- amorphous Ge34As18Si13S35: ML-r2SCAN+D3 (remark: a learned potential made the glass) estimated gap without tail states 1.5 eV
- InGaAs (25% In)/Al0.8125Ga0.1875As0.75Sb0.25 heterojunction on In0.9125Al0.0875As(001): ML-HSE06 with spin–orbit coupling (remark: this method failed a lab check) hole barrier from the first layer into the second 0.2 eV
- amorphous Si23Ag22Se28S27: ML-r2SCAN+rVV10 (remark: a learned potential made the glass) formation energy -0.3 eV/atom
- amorphous Fe-W-Sn-Ta (28 at.% W, 20 at.% Sn and 11 at.% Ta, balance Fe): ML-r2SCAN (remark: a learned potential made the glass; the modulus is about 15% above a fully relaxed glass's) Young's modulus 125 GPa